Machine-learning estimates, not calculations

Calculations on Pt (001)/rock salt-structured TaN (001) with ML-estimated r²SCAN+rVV10 (remark: this method has passed no lab check, and failed one on pairs that react) yield an interface separation energy of 4.5 J/m2.
With ML-estimated r²SCAN+rVV10, we obtain for ScPd₃ (110) [Pm3̄m] on a CaTiO₃ (010) [Pnma] substrate (remark: this method failed a lab check: work of separation) a work of separation per unit area of 1.8 J/m2.
Calculations on Fe₂B (101) [I4/mcm] on a Si (111) [Fd3̄m] substrate with ML-estimated r²SCAN+rVV10 (remark: this method failed a lab check: work of separation) yield a work of separation per unit area of 3.3 J/m2.
Calculations on Zr (0001) [P6₃/mmc] on a NbBO₄ (100) [I4₁/amd] substrate with ML-estimated r²SCAN+rVV10 (remark: this method failed a lab check: work of separation) yield a work of separation per unit area of 3.5 J/m2.